Estimates only: a machine-learned model predicted what each named method would give, and no value below is a calculation or measurement. Some random noise has been added.

[estimated r²SCAN] The segregation energy per dopant atom for the Zn_Si substitutional defect at the boundary between SiGe(110) and a film of Zr5Ge3 (remark: an idealized interface) is -1.29 eV.
The estimated r²SCAN result for the bulk-to-interface segregation energy of In at a site normally held by Ge at the buried interface of Mo8P5-covered Ge(001) (remark: an idealized interface) is -0.79 eV.
If you need the segregation energy (negative when the best interface site is more stable than a site inside the semiconductor) for one Ru atom in an interstitial position at the Cr3Si/SiGe(001) interface (remark: an idealized interface), estimated r²SCAN gives about -2.74 eV.
Using estimated r²SCAN, we find that the segregation energy (negative when the best interface site is more stable than a site inside the semiconductor) for the Sr/Ge(111) heterointerface hosting Sb substituting for Ge (remark: an idealized interface) is -1.3 eV.
The estimated r²SCAN functional places the segregation energy for a substitutional Mg atom at the interface that SiGe(001) forms with CaGe (remark: an idealized interface) at -1.0 eV.
In estimated r²SCAN, the segregation energy (energy change on moving the dopant from inside the semiconductor to its most stable interface site) associated with a substitutional Sn atom at the plane of contact between a-ErLaO3 and Si(001) (remark: an idealized interface; a learned potential made the glass) is 0.2 eV.
The entry for substitutional Ga at the plane of contact between a-Al0.6Hf0.4O1.7 and SiGe(001) (remark: an idealized interface; a learned potential made the glass) records the estimated r²SCAN dopant segregation energy (best interface site relative to the semiconductor interior, negative if the interface is preferred) as about 0.1 eV.
Note on the Sn-on-Ge substitution at the junction of PtGe2 and Ge(001) (remark: an idealized interface): segregation energy per dopant atom with estimated r²SCAN is -0.2 eV.
The table lists the estimated r²SCAN segregation energy per atom (most stable interface position minus a position inside the semiconductor) for C on the Si sublattice at the interface that Si(110) forms with Pd (fcc) (remark: an idealized interface) as about -1.4 eV.
Estimated r²SCAN segregation energy (minimum dopant energy over interface sites minus its energy within the semiconductor) for a single Mg atom replacing Si at the Si(001) face beneath a layer of TaAl3 (remark: an idealized interface): about -1.9 eV.
In the estimated r²SCAN description of Zn at an interstitial site at the interface of NiSi2 on Si(110) (remark: an idealized interface), the segregation energy (negative when the best interface site is more stable than a site inside the semiconductor) is about -1.53 eV.
In the case of a single P atom replacing Si at the junction of BaGe and Si(001) (remark: an idealized interface), the bulk-to-interface segregation energy from estimated r²SCAN is -0.8 eV.
If estimated r²SCAN is used for a single N interstitial located at the Si(111)/Ni3Sn4 boundary (remark: an idealized interface), the resulting dopant segregation energy (best interface site relative to the semiconductor interior, negative if the interface is preferred) is about -1.36 eV.
Q: What is the estimated r²SCAN bulk-to-interface transfer energy (dopant energy at the best interface site minus that in the semiconductor) for the Na interstitial at the interface of Si(001) with an overlayer of Mg (hcp) (remark: an idealized interface)? A: about -0.5 eV.
Within the estimated r²SCAN approximation, the segregation energy per dopant atom for an interstitial C atom at the interface that Si(111) forms with V3Sn (remark: an idealized interface) takes the value -1.94 eV.
The entry for interstitial Ag at the interface of WSi2 (MoSi2 type) on Ge(110) (remark: an idealized interface) records the estimated r²SCAN dopant segregation energy as -1.91 eV.
With exchange and correlation described by estimated r²SCAN, the bulk-to-interface segregation energy for the BaSi/Si(001) interface with an extra Co atom between lattice sites (remark: an idealized interface) is -1.09 eV.
For the interface segregation energy of H at an interstitial site at an interface site in the Ta5Si3/Si(111) stack (remark: an idealized interface), estimated r²SCAN yields -0.92 eV.
